Estimates, from a fitted model

Columns: ML-estimated θ_D [K]; ML-estimated volume per atom [Å³]; ML-estimated temperature of fusion [K]; ML-estimated highest optical phonon frequency [cm⁻¹]; ML-estimated bulk modulus [GPa]
Tm₁₆Al₁₀Au₃, 248, 23.2, 1503, 286, 75
Ta0.3Mo0.7B2, 681, 8.66, 2744, 875, 290
SnNi₃O, 276, 12.10, 1336, 447, 150
AsRh2Sb, 296, 16.70, 1429, 276, 150
hexagonal Ca₅O₄ (P6₃mc), 484, 16.93, 2038, 414, 80
Li₀.₈₈Nb₃O₀.₆N₃.₄, 465, 10.79, 2166, 727, 230
BiPdS (P213), 198, 20.9, 1036, 274, 90
Zr₀.₇₂Ti₀.₂₈, 283, 21.7, 1709, 191, 90
LuGeTe₄, 172, 30.4, 1170, 217, 32
Li₂Cu, 277, 15.46, 594, 390, 28
LaFeAsO0.93F0.07, 316, 17.74, 1778, 451, 90
V0.9Mn0.1, 418, 13.53, 1920, 311, 170
Nb₀.₈₇Mo₀.₁₃, 277, 17.69, 2495, 230, 180
ZrNi2Te, 268, 15.95, 1571, 235, 130
Tm₀.₆₁Ti₀.₃₉, 210, 25.1, 1428, 193, 55
Al₆Mo₆C, 422, 14.35, 1824, 619, 190
Ag₂Bi, 162, 21.4, 807, 133, 73
cubic Sr₂EuReO₆ (Fm3̄m), 383, 14.11, 2099, 731, 150
InHf₂N, 338, 16.48, 2319, 503, 180
Ba₂Mo₃O₁₀, 308, 15.28, 1457, 904, 59
Mg2MnGa8, 291, 17.54, 751, 276, 69
AgAs₂Y, 280, 20.3, 1383, 205, 80
AgMoGe3, 325, 16.90, 1181, 278, 120
Hg₀.₈₅Pd₀.₁₅, 99.7, 21.8, 479, 154, 45